Within ML-DFT-HSE06, K2BaCeSe4 [P2/m] is found to have a predicted electronic band gap of 1.70 eV.
the Y/diamond (001) interface was studied in ML-r²SCAN with HSE06 band edges (remark: this method failed a lab check), where its Schottky barrier Φ$_n$ equals 4.33 eV.
Within ML-r²SCAN with HSE06 band edges, a substitutional Ni impurity at the Sr site (NiSr) in SrCN$_2$ [R$\bar{3}$m, no. 166] (remark: further charges may be stable) is found to have a trap level E$_t$ − E$_v$ (0/−1) of 2.81 eV.
A substitutional Li impurity at the Mg site (LiMg) in ordered inverse spinel Mg$_2$TiO$_4$ (growth conditions giving the lowest defect formation energy) was studied in ML-r²SCAN with HSE06 band edges (remark: further charges may be stable), where its formation energy (E$_F$ = E$_g$/2) equals 0.36 eV.
Within ML-DFT-r2SCAN, Ca$_2$Ge$_3$O$_8$ [P4$_3$32, no. 212] is found to have a G-modulus of 54 GPa.
the Au (111)/monolayer MoSSe (S side down) contact was studied in ML-r²SCAN+rVV10 with HSE06 band edges (remark: this method failed a lab check), where its Schottky barrier Φ$_n$ equals 0.44 eV.
The (3-1-21) surface of KBa4Sr3As3Te3 [R3] was studied in ML-r²SCAN+rVV10, where its surface energy σ equals 0.64 J/m2.
the InGaSb (In content 50%)/AlGaSb (Al content 31.25%) heterojunction, strained to CdTe (001) was studied in ML-HSE06 + SOC (remark: this method failed a lab check), where its E$_v$(first layer) - E$_v$(second layer) equals 0.02 eV.
Within an ML model of a dielectric-dependent hybrid + SOC, the Ca$_{0.5}$Pb$_{0.5}$TiO$_3$/LaScO$_3$ heterojunction, strained to CaHfO$_3$ (001) (remark: this method failed a lab check) is found to have an E$_v$(first layer) - E$_v$(second layer) of 1.23 eV.
Within ML-DFT-r2SCAN, CaClRhO$_6$ [P312, no. 149] (remark: without LO-TO splitting) is found to have a highest optical phonon frequency at Γ of 814 cm^-1.
Within ML-DFT-r2SCAN, the Tb/AlSb (110) interface is found to have a specific interface energy γ$_i$ of -1.78 J/m2.
amorphous SiO$_2$/HfO$_2$ with a mixed-oxide dipole layer (50% W, 50% Sr) was studied in ML-DFT-r2SCAN (remark: a learned potential made the glass; this method failed a lab check; the HfO2 is largely crystalline), where its shift in threshold voltage equals -0.669 V.
Within ML-DFT-r2SCAN, a-La$_{0.39}$Si$_{0.38}$Al$_{0.23}$O$_{1.01}$N$_{0.454}$ (remark: a learned potential made the glass) is found to have an ε(0) of 15.3.
CBr$_3$F [Pbca, no. 61] was studied in ML-DFT-HSE06, where its predicted electronic band gap equals 4.75 eV.
Within ML-DFT-r2SCAN, amorphous 53.8Al$_2$O$_3$–46.2TiO$_2$ (mol%) (remark: a learned potential made the glass) is found to have an ε(0) of 13.4.
The (210) surface plane of NbRh$_3$ [Pm$\bar{3}$m, no. 221] was studied in ML-RPBE, where its RPBE-calculated hydrogen adsorption energy ΔE_H* equals -0.58 eV.